compound	symmetry	system	functional	remark	result
amorphous Ga–Sb–Se (11 at.% Ga, 36 at.% Sb and 53 at.% Se)	-	-	ML-r2SCAN+D3	a learned potential made the glass	formation energy -0.27 eV/atom
NiAl(110)/single-layer arsenene	-	-	ML-r2SCAN+rVV10 with HSE06 band edges	this method failed a lab check	electron barrier 0.66 eV
C2H4N2O4	I-42m	-	ML-r2SCAN+rVV10	-	electron effective mass 5.1 electron masses
ZnSe2(110) contacted by Nb(110)	-	-	ML-r2SCAN+rVV10 with HSE06 band edges	this method failed a lab check	electron barrier 0.77 eV
TaNbC2	R-3m	neutral vacant carbon site, C-rich	ML-r2SCAN	-	formation energy 0.26 eV
CaAgTeF	R-3	at 300 K	ML-r2SCAN	-	isotopically pure lattice thermal conductivity 0.74 W/(m K)
Cu2WReO6	R-3	at 300 K	ML-r2SCAN+U	-	isotopically pure lattice thermal conductivity 4.9 W/(m K)
ThTa3VS8	P63/mmc	-	ML-HSE06	-	estimated band gap 0.70 eV
crystalline RuAlN2/a-Al2O3	-	-	ML-r2SCAN	a learned potential made the glass; this method failed a lab check	effective work function 3.85 eV
TiC on CdZnTe2(110)	-	-	ML-r2SCAN	-	interface energy 0.91 J/m²
Na2KPuCl6	P21/c	-	ML-r2SCAN+U	-	formation energy -2.27 eV per atom
amorphous Si72Mg18Al10 oxide	-	-	ML-r2SCAN	a learned potential made the glass	static dielectric constant 5.09
amorphous Si-La-O-N (cation ratio Si:La = 78:22, N/(N+O) = 0.62)	-	-	ML-r2SCAN+rVV10	a learned potential made the glass	formation energy -1.94 eV/atom
TiPt8/InAlP2(001) Schottky junction	-	-	ML-r2SCAN with HSE06 band edges	this method failed a lab check	electron barrier 1.14 eV
KF(100) on top of MoSe2(0001)	-	-	ML-r2SCAN+rVV10 with HSE06 band edges	-	valence offset (film less substrate) -2.70 eV
TaRhPt2(0 0 1) surface	I4/mmm	-	ML-r2SCAN	-	work function 4.63 eV